Surrogate-model predictions

{"compound": "zinc-blende SiGe", "space_group": "F-43m", "system": "complex of an interstitial Li atom and one S atom in place of a host Ge atom at nearest-neighbour separation, an ordered alloy", "method": "ML-HSE06", "binding energy, neutral complex from neutral partners [eV]": 0.66}
{"compound": "α-quartz SiO2", "system": "complex of a Li atom occupying a Si site and a Zn atom occupying a Si site", "method": "ML-predicted HSE06", "pair binding energy at total charge 0 [eV]": 3.36}
{"compound": "silicon", "system": "Fe interstitial immediately neighbouring one Cl atom in an interstitial position", "method": "ML-estimated HSE06", "fixed-charge binding energy for Cl_i(+1) + Fe_i(+1) → Cl_i–Fe_i(+2) [eV]": 0.01}
{"compound": "rutile (TiO2)", "system": "Nb_Ti-P_O pair", "method": "surrogate HSE06", "fixed-charge binding energy for Nb_Ti(+1) + P_O(-1) → Nb_Ti–P_O(0) [eV]": 0.15}